ML-DFT (r2SCAN) gives tetragonal La6Sc6Te2P19Au18 in I4/mmm a plasma frequency of 2.4 eV.
ML-DFT (r2SCAN) gives rhombohedral PtCo8Y3 in R3m a plasma frequency of 2.6 eV.
ML-DFT (r2SCAN) gives hexagonal VTiB4 in P6/mmm a plasma frequency of 5.4 eV.
ML-DFT (r2SCAN) predicts that rhombohedral W3Au2Ca2 in R-3m has a plasma frequency of 3.6 eV.
ML-DFT (r2SCAN) gives orthorhombic Al2Ga3Hf in Cmmm a plasma frequency of 5.7 eV.
ML-DFT (r2SCAN) gives MnIr4Ga3 in I4/mmm a plasma frequency of 4.4 eV.
ML-DFT (r2SCAN) gives hexagonal Os2Cr3Nb5Zr3 in P-6m2 a plasma frequency of 2.7 eV.
ML-DFT (r2SCAN) gives BaRhSb3 in P-31m a plasma frequency of 3.0 eV.
ML-r2SCAN+rVV10 predicts that Te2Pd3Bi2 in Pnnm has a plasma frequency of 3.4 eV.
ML-DFT (r2SCAN) predicts that orthorhombic NbYSbSi in Cmcm has a plasma frequency of 2.9 eV.
ML-DFT (r2SCAN) gives monoclinic Al2Pt2Ba in P2_1/c a plasma frequency of 2.7 eV.
ML-DFT (r2SCAN) gives Cu2PdAsSe4 in I-4 a plasma frequency of 2.7 eV.